monolayer GaS on AuIn2(111) / ML-r2SCAN+rVV10 / unrelaxed work of separation: 0.3 J/m²
AlNi/amorphous SiO₂ / ML-r2SCAN (remark: a learned potential made the glass) / unrelaxed work of separation: 0.6 J/m²
glassy PSiSrON (20 at.% P, 9.7 at.% Si, 2.6 at.% Sr, 59.6 at.% O and 8.1 at.% N) / ML-r2SCAN with HSE06's shift (remark: a learned potential made the glass; this method failed a lab check) / estimated Tauc gap: 6.5 eV
C₁₂O₁₀Cd₂N₁₆ (P1̄, no. 2) / ML-r2SCAN+rVV10 / estimated band gap: 2.3 eV
glassy Se-Sb-Te (34 at.% Sb and 13 at.% Te, balance Se) / ML-r2SCAN with HSE06's shift (remark: a learned potential made the glass; this method failed a lab check) / estimated Tauc gap: 1.1 eV
Sr8Mo6O21 (P1) / ML-r2SCAN / estimated band gap: 0.0 eV
LiTl (111)/monoclinic ZrO₂ (110), lattice match 2 / ML-r2SCAN+rVV10 with HSE06 band edges (remark: this method failed a lab check) / electron barrier: 0.9 eV
Be₃N₂ (Ia3̄d, no. 230), interstitial Cu, at the allowed chemical potentials that minimize its formation energy / ML-r2SCAN with HSE06 band edges (remark: further charges may be stable) / formation energy with Fermi level in mid gap: 5.8 eV